Approximate values: calculated results with some random noise added.

For the PbTiO3/CaHfO3 heterojunction, strained to CaHfO3 (001), approximate dielectric-dependent hybrid with spin–orbit coupling gives the valence band lineup (PbTiO3 measured from CaHfO3) as about 1.62 eV.
For the In0.75Al0.25As0.625P0.375/InP heterojunction, strained to InP (001), we find the approximate HSE06 with spin–orbit coupling valence band lineup (In0.75Al0.25As0.625P0.375 measured from InP) to be about 0.54 eV.
Note on the GaAs0.3125Sb0.6875/In0.875Al0.125As heterojunction, strained to InP (110): valence band lineup (GaAs0.3125Sb0.6875 measured from In0.875Al0.125As) with approximate HSE06 with spin–orbit coupling is 0.5 eV.
We report the approximate HSE06 with spin–orbit coupling valence band lineup (InP measured from In0.875Al0.125As0.6875P0.3125) for the InP/In0.875Al0.125As0.6875P0.3125 heterojunction, strained to InP (110) as -0.2 eV.
For the valence band lineup (Al0.0625Ga0.9375As0.8125P0.1875 measured from GaAs) for the Al0.0625Ga0.9375As0.8125P0.1875/GaAs heterojunction, strained to GaAs (001), the approximate HSE06 with spin–orbit coupling value is about 0.04 eV.
The valence band lineup (Al0.625Ga0.375As0.8125P0.1875 measured from Al0.375Ga0.625As) obtained with approximate HSE06 with spin–orbit coupling for the Al0.625Ga0.375As0.8125P0.1875/Al0.375Ga0.625As heterojunction, strained to GaAs (110) is -0.32 eV.
Density functional theory with approximate HSE06 with spin–orbit coupling puts the valence band lineup (AlAs0.625Sb0.375 measured from In0.5625Al0.4375As0.6875Sb0.3125) for the AlAs0.625Sb0.375/In0.5625Al0.4375As0.6875Sb0.3125 heterojunction, strained to InP (001) at about -0.26 eV.
For the LaAl0.25Y0.75O3/BaZrO3 heterojunction, strained to BaZrO3 (001), the valence band lineup (LaAl0.25Y0.75O3 measured from BaZrO3) expected from approximate dielectric-dependent hybrid with spin–orbit coupling is 0.12 eV.
For BaHf0.25Sn0.75O3/BaSnO3 on BaHf0.25Sn0.75O3(001), the approximate dielectric-dependent hybrid with spin–orbit coupling valence band lineup (BaHf0.25Sn0.75O3 measured from BaSnO3) is -0.07 eV.
